To the reader: each result here is what a machine-learned model estimates the named functional would give, not a calculation or measurement. Some random noise has been added.

Modelling a defect pair in Si with an extra Ta atom between lattice sites next to substitutional Cl with surrogate HSE06, one finds that the pairing energy (isolated neutral defects minus neutral pair, positive if bound) is about 2.3 eV.
In the case of the Ta_Ge substitutional defect and the Fe_i defect in adjacent positions in the germanium lattice, the binding energy (cost of moving the two defects far apart, all species neutral) from surrogate HSE06 is 1.89 eV.
For the relaxed work of adhesion of Nb(110) on MgTiO3(10-14) (ilmenite structure) with 10.7 H atoms per square nanometre trapped beneath the film (remark: not checked against measurements), surrogate r2SCAN yields 1.0 J/m2.
Using surrogate HSE06, we find that the neutral-state binding energy for Ca on the Sc sublattice paired with the As_O substitutional defect at nearest-neighbour distance in Sc2O3 is 1.1 eV.
For substitutional Fe on the Ga site in the first coordination shell of one H atom in an interstitial position in zinc-blende GaAs, the neutral-pair binding energy (positive when the pair is more stable than its separate neutral parts) expected from surrogate HSE06 is 1.1 eV.
